Properties predicted by machine learning for known or invented materials

[ML-r2SCAN+U] Ba14ZnNiO16 (space group R3, #146), at T = 300 K: lattice thermal conductivity without isotope scattering = 1.0 W/m-K
[ML-r2SCAN+rVV10] KRb7Se4 (space group R3), at 300 K: lattice thermal conductivity without isotope scattering = 0.7 W/m-K
[ML-r2SCAN meta-GGA] Y3AlTiS7 (space group P63, #173): average lattice thermal conductivity κL at 300 K without isotope scattering (Boltzmann transport equation, r2SCAN) = 1.9 W/m-K
[ML-r2SCAN meta-GGA] TlBa2CaHf3TaO12 (space group P1, #1), temperature: 300: average lattice thermal conductivity κL at 300 K without isotope scattering (Boltzmann transport equation, r2SCAN) = 1.6 W/m-K
[ML-r2SCAN+rVV10] MgInAlTe3Se (space group P1, #1), at T = 300 K: lattice thermal conductivity without isotope scattering = 4 W/m-K
[ML-r2SCAN+rVV10] SnSr2Se3 (space group Cm, #8): average lattice thermal conductivity κL at 300 K without isotope scattering (Boltzmann transport equation, r2SCAN) = 1.9 W/m-K
[ML-r2SCAN+U] MgZrSnO4 (space group P-1, #2), at T = 300 K: lattice thermal conductivity without isotope scattering = 3 W/m-K
[ML-r2SCAN meta-GGA] Si3Fe2S3 (space group R-3, #148): average lattice thermal conductivity κL at 300 K without isotope scattering (Boltzmann transport equation, r2SCAN) = 19 W/m-K
[ML-r2SCAN meta-GGA] Sr4Mg2Zr2NiS12 (space group Cmc21, #36): average lattice thermal conductivity κL at 300 K without isotope scattering (Boltzmann transport equation, r2SCAN) = 1.2 W/m-K
[ML-r2SCAN meta-GGA] AgBi5S8 (space group F-43m, #216), at T = 300 K: lattice thermal conductivity without isotope scattering = 0.7 W/m-K
[ML-r2SCAN meta-GGA] Sc5Y3O12 (space group I212121, #24), at T = 300 K: lattice thermal conductivity without isotope scattering = 10 W/m-K
[ML-r2SCAN+rVV10] MgAs2I8 (space group P-1, #2), temperature: 300: average lattice thermal conductivity κL at 300 K without isotope scattering (Boltzmann transport equation, r2SCAN) = 0.4 W/m-K
[ML-r2SCAN meta-GGA] Sc3Nb3AgSb5O24 (space group P-1, #2), at T = 300 K: lattice thermal conductivity without isotope scattering = 2.8 W/m-K
[ML-r2SCAN+U] CuF2 (space group Cmmm, #65), at T = 300 K: lattice thermal conductivity without isotope scattering = 7 W/m-K
[ML-r2SCAN meta-GGA] AgCuSe (space group Pnma, #62): average lattice thermal conductivity κL at 300 K without isotope scattering (Boltzmann transport equation, r2SCAN) = 0.6 W/m-K
[ML-r2SCAN+U] SrNiMo2O8 (space group R-3, #148), at T = 300 K: lattice thermal conductivity without isotope scattering = 1.2 W/m-K
[ML-r2SCAN+rVV10] Mg4GeTe5 (space group P3m1, #156), temperature: 300: average lattice thermal conductivity κL at 300 K without isotope scattering (Boltzmann transport equation, r2SCAN) = 2.5 W/m-K
[ML-r2SCAN+rVV10] TlGeBiSe5 (space group R-3m, #166), at T = 300 K: lattice thermal conductivity without isotope scattering = 0.7 W/m-K
[ML-r2SCAN meta-GGA] In(SO4)Br (space group P21/c, #14), at T = 300 K: lattice thermal conductivity without isotope scattering = 1.1 W/m-K
[ML-r2SCAN meta-GGA] ErScTe3 (space group Pnma), at 300 K: lattice thermal conductivity without isotope scattering = 1.1 W/m-K
[ML-r2SCAN meta-GGA] CaMgZnMoN4 (space group Pbcn, #60), at T = 300 K: lattice thermal conductivity without isotope scattering = 5 W/m-K
[ML-r2SCAN meta-GGA] MgAl4SiP6 (space group I212121, #24), at T = 300 K: lattice thermal conductivity without isotope scattering = 43 W/m-K
[ML-r2SCAN+U] Bi2Mg16O19 (space group Aem2, #39), at T = 300 K: lattice thermal conductivity without isotope scattering = 7 W/m-K
[ML-r2SCAN+D4] Bi2Te2Se (space group R-3m, #166): average lattice thermal conductivity κL at 300 K without isotope scattering (Boltzmann transport equation, r2SCAN) = 1.9 W/m-K